Machine-learning estimates for real and hypothetical materials (not first-principles results):

| Compound | Space group | Theory | Result |
|---|---|---|---|
| Ru₂FeScC | No. 139 | ML-r2SCAN | resistivity times mean free path along worst axis 25 ×10⁻¹⁶ Ω m² |
| Ni4Rh7 | P-1 | ML-r2SCAN | largest atomic moment 1.0 μB |